Learned estimates of DFT results for real and hypothetical materials:

[ML-HSE06 on a learned potential's paths] tetragonal B2 O4 Zn1 (#130), O_i diffusion, ion charge: -2, path: the easiest: diffusion energy barrier = 0.51 eV
[ML-DFT-HSE06] SrCoAs2O7 (P21/c), (10-1) surface, from the bulk band edges: ionization potential = 7.52 eV
[ML-DFT-r2SCAN] trigonal Cu2 Fe1 V1 (#164): ω_p = 4.00 eV
[ML-r²SCAN and r²SCAN+rVV10] monoclinic Ge1 Pb1 S3 (#14): ε(0) = 24.1
[ML-r²SCAN+rVV10] Bi2Sb4Se6O3 (P-1), at 300 K: lattice thermal conductivity without isotope scattering = 1.03 W/m-K
[ML-DFT-r2SCAN] crystalline NbWC2 in contact with a-HfSiO4, with 2 O/nm² at the interface (remark: a learned potential made the glass; this method failed a lab check): effective workfunction Φ_eff = 5.35 eV
[ML-r²SCAN with hybrid band edges] a-Ti0.6Zn0.4O1.6/4H-SiC interface (remark: a learned potential made the glass; this method failed a lab check): conduction band offset (Ti0.6Zn0.4O1.6 relative to 4H-SiC) = -0.18 eV
[ML-r²SCAN+rVV10] hexagonal Sr (0001) on top of cubic InP (110), coincidence cell 3 (remark: this method failed a lab check): interfacial work of separation = 1.63 J/m²
[ML-r²SCAN+rVV10] rhombohedral As1 Br7 Ca3 Mg1 Sr1 (#166): formation energy per atom = -2.10 eV per atom
[ML-DFT-r2SCAN] monoclinic Pt7 Sc4 Si4 Y7 (#13): estimated E_g = 0.00 eV
[ML-r²SCAN+U] monoclinic Ca1 F5 Te1 (#15): formation energy per atom = -2.93 eV per atom
[ML-DFT-r2SCAN] monoclinic Al1 F1 S1 (#14): electron band mass = 0.56 mₑ
[ML-DFT-r2SCAN] monoclinic Co1 Cu1 Ni1 S4 Sn1 (#4): ε_elec from r2SCAN = 15.0
[ML-r²SCAN+rVV10] glassy AlLaOxNy (Al:La = 75:25, O:N = 64:36) (remark: a learned potential made the glass): per-atom formation energy = -2.62 eV per atom
[ML-r²SCAN+rVV10] GeS monolayer/MoSi2 (110) interface: unrelaxed separation energy per unit area = 1.44 J/m²
[ML-r²SCAN with HSE06 band edges] orthorhombic Al4 La1 Na1 S8 (#70), Na monovacancy (remark: further charges may be stable): ε(0/1-) − E_v = 0.69 eV
[ML-r²SCAN+rVV10 with HSE06 band edges] I4/mmm In(001) on Pna21 ZnGeN2(010) (remark: this method failed a lab check): E_c − E_F at the interface = 1.16 eV
[ML-HSE06 with spin–orbit coupling] InxAl1−xSb (x = 0.125)/AlxGa1−xSb (x = 0.1875) heterojunction, pseudomorphic on InP(110) (remark: this method failed a lab check): conduction band offset (Al0.1875Ga0.8125Sb relative to In0.125Al0.875Sb) = 0.09 eV
[ML-DFT-r2SCAN] Cu2HgSiAs4 (C2) (remark: without LO-TO splitting): highest-frequency Γ mode without LO–TO splitting = 391 1/cm
[ML-PBEsol+U] orthorhombic F4 Fe2 O1 (#51): ε(0) = 11.0
[ML-DFT-HSE06] monoclinic Cr1 O56 S7 Te16 (#6): estimated E_g = 2.91 eV
[ML-r²SCAN+rVV10] cubic Ca1 Mg1 Se2 (#227), at T = 300 K: lattice thermal conductivity without isotope scattering = 5.3 W/m-K
[ML-DFT-HSE06] CaTiSiO5 (C2/c), interstitial H (remark: further charges may be stable): ε(1+/0) − E_v = 4.01 eV
[ML-DFT-r2SCAN] monoclinic Ba1 Cr2 F8 (#5) (remark: without LO-TO splitting): highest-frequency Γ mode without LO–TO splitting = 637 1/cm
[ML-r²SCAN+U and PBEsol+U] Mg4CuSi2MoS10 (P63mc): ε(0) = 10.0
[ML-r²SCAN+rVV10] trigonal Ce1 Cl1 F1 La2 O4 (#164), (01-13) face: E_surf = 0.72 J/m²
[ML-DFT-HSE06] orthorhombic O5 Si1 Tm2 (#36), Si monovacancy (remark: further charges may be stable; 4f levels left out): ε(0/1-) − E_v = 2.36 eV
[ML-DFT-HSE06] rhombohedral Mn1 O3 Ra1 (#166), (10-11) face, from the bulk band edges: ionization potential = 5.00 eV
[an ML model of a dielectric-dependent hybrid with spin–orbit coupling] BaxPb1−xZrO3 (x = 0.5)/BiGaxSc1−xO3 (x = 0.25) heterojunction, pseudomorphic on SrTiO3(001) (remark: this method failed a lab check): valence band offset (Ba0.5Pb0.5ZrO3 relative to BiGa0.25Sc0.75O3) = -0.21 eV
[ML-DFT-r2SCAN] crystalline TaN in contact with a-SiO2 (remark: a learned potential made the glass): unrelaxed interfacial separation energy per unit area = 0.58 J/m²
[ML-DFT-r2SCAN] Ca2Au2In3 (C2/m), (31-1) surface: DFT-r2SCAN CO adsorption energy = -0.65 eV
[ML-r²SCAN+rVV10 with HSE06 band edges] Al1 Sb1, Sb interstitial (remark: further charges may be stable): ε(1+/0) − E_v = 0.59 eV